## non-crystalline Ga$_{2}$O$_{3}$-GeO$_{2}$ (molar ratio 39.9:60.1)
ML-r²SCAN results
remark: a learned potential made the glass
static dielectric constant: 10

## non-crystalline MgO-doped TiO$_{2}$ (13 mol% MgO)
ML-r²SCAN results
remark: a learned potential made the glass
static dielectric constant: 29

## non-crystalline Al$_{2}$O$_{3}$-SrO (38.7 mol% SrO, balance Al$_{2}$O$_{3}$)
ML-r²SCAN results
remark: a learned potential made the glass
static dielectric constant: 9

## non-crystalline La$_{0.86}$P$_{0.14}$O$_{0.8}$N$_{0.56}$
ML-r²SCAN results
remark: a learned potential made the glass
static dielectric constant: 27

## amorphous In58Pt34Si8 oxide
ML-r²SCAN results
remark: a learned potential made the glass
static dielectric constant: 15

## amorphous Si50Ta29Al21 oxide
ML-r²SCAN results
remark: a learned potential made the glass
static dielectric constant: 6.8

## non-crystalline Se$_{55}$H$_{33}$N$_{12}$ (density 2.160 g/cm³)
ML-r²SCAN results
remark: a learned potential made the glass
static dielectric constant: 10

## non-crystalline Zr$_{0.76}$W$_{0.14}$B$_{0.1}$O$_{1.85}$N$_{0.16}$
ML-r²SCAN results
remark: a learned potential made the glass
static dielectric constant: 21